Machine-learning estimates for possibly hypothetical materials:

Compound & Symmetry & Theory & r2SCAN electronic dielectric constant \\
\hline
orthorhombic Au2SiSeS2 & Imm2 & ML-r2SCAN meta-GGA & 7.50 \\
monoclinic CsAgSiTe3 & C2/m & ML-r2SCAN meta-GGA & 6.05 \\